formula	space group	method	predicted bandgap [eV]
Y4ScS4	I4/m	ML-HSE06 hybrid DFT	0.00
ReTa₅N₅	P4/mmm	ML-HSE06 hybrid DFT	0.00
NaPTeO₅	Cmc2₁	ML-HSE06 hybrid DFT	5.23
La₂Th₂SrO₈	R-3m	ML-HSE06 hybrid DFT	5.18
CsRuO₆Cl	P1	ML-evGW0	3.35
AuF₃	P2₁/c	ML-HSE06 hybrid DFT	3.46
HfFeMnN₃	Imm2	ML-HSE06 hybrid DFT	0.47
ordered CaZr₀.₇₅Hf₀.₂₅O₃	R-3	ML-HSE06 hybrid DFT	6.05